ML estimates for materials that may not exist (not calculations).

Task: estimate the ML-r2SCAN+rVV10 result for a-Al0.27Te0.07Se0.54S0.12 (remark: a learned potential made the glass).
Answer: mass per unit volume 3.90 g cm⁻³